Formula	Space group	System	Functional	Remark	Result
Pd2V8O15	C2/c	-	ML-r2SCAN	-	estimated band gap E_g 0.00 eV
cubic CaMnO3 (211) surface	Pm-3m	-	ML-r2SCAN+rVV10	-	surface energy per unit area 1.67 J/m2
HfO2(001) [P42/nmc] on top of CaMg2As2(0001) [P-3m1]	-	-	ML-r2SCAN+rVV10 with HSE06 band edges	-	VBO (HfO2 relative to CaMg2As2) -4.64 eV
Fm-3m PbS(100) on Pm-3m CoAl(110)	-	-	ML-r2SCAN+rVV10	this method failed a lab check	ideal work of separation (W_sep) 1.52 J/m2
tetragonal Cs3K3Ba3Bi3P7	I-42m	-	ML-r2SCAN and r2SCAN+rVV10	-	static dielectric constant κ 13.5
tetragonal ZnP3Br2	I-42d	-	ML-r2SCAN and r2SCAN+rVV10	-	electronic part of the relative permittivity (ε_el) 4.98
LiFeSe2	Cm	carriers: both	ML-HSE06 with spin-orbit coupling where it matters, averaged at 300 K	-	direction-averaged hole mass from HSE06 0.96 m_e
a-Ge0.42Zn0.43Si0.15O1.57	-	-	ML-r2SCAN with HSE06's shift	a learned potential made the glass; this method failed a lab check	estimated optical band gap E_g from the Tauc plot 3.69 eV
amorphous Y28Al29Ti24Hf19 oxide	-	-	ML-r2SCAN+rVV10	a learned potential made the glass	density ρ 5.35 g/cm³
Fe0.45Co0.27B0.22C0.06 amorphous alloy	-	-	ML-r2SCAN	a learned potential made the glass; the modulus is about 15% above a fully relaxed glass's	elastic modulus 191 GPa
trigonal Bi2Sn2Te2S3 (0001) surface	P-3m1	-	ML-r2SCAN+rVV10	-	IP 5.22 eV
tetragonal LaMn2Cu2O4Se2	I4/mmm	-	ML-r2SCAN+rVV10	-	estimated band gap E_g 0.00 eV
Ag(001)/FeSi-structured RhSi(001)	-	-	ML-r2SCAN+rVV10	this method failed a lab check	separation work 2.09 J/m2
a-In0.69S0.31	-	-	ML-r2SCAN with HSE06's shift	a learned potential made the glass; this method failed a lab check	estimated optical band gap E_g from the Tauc plot 0.56 eV
Ag(111) [Fm-3m] contact on SrTiO3(100) [Pm-3m]	-	-	ML-r2SCAN+rVV10 with HSE06 band edges	this method failed a lab check	electron barrier height 0.24 eV
orthorhombic CaSnAs2	Pna21	-	ML-HSE06	-	estimated band gap E_g 1.49 eV
Ca3LaTi4N8	Cmm2	neutral N vacancy, N-rich	ML-r2SCAN	-	E_f 3.54 eV
monoclinic Pb5HfO8 (130) surface	P2/m	-	ML-r2SCAN+rVV10	-	IP 5.06 eV
orthorhombic Ca12Sn3Te10Se5	Fmmm	-	ML-r2SCAN+rVV10	-	enthalpy of formation -1.68 eV per atom
triclinic ordered Na0.5Li0.5AgRuBr6	P1	-	ML-HSE06	-	estimated band gap E_g 1.05 eV
orthorhombic InAuN2	Pna21	substitutional titanium on the gold site (Ti_Au)	an ML model of the study of a defect (r2SCAN+rVV10, against HSE06's band edges)	further charges may be stable	defect formation energy at mid-gap under the most favorable growth conditions 2.29 eV
TiV on top of a-HfSiO4	-	-	ML-r2SCAN	a learned potential made the glass	unrelaxed W_ad 2.97 J/m2
Cu2MgSiS4	Pmn21	Cu and Mg on each other's sites, charge: 0	ML-r2SCAN	-	defect formation energy E_form of a closely spaced antisite pair 0.35 eV
BaLa2Br6	R3	-	ML-r2SCAN+rVV10	-	effective mass of a hole (m*_h) 2.80 m_e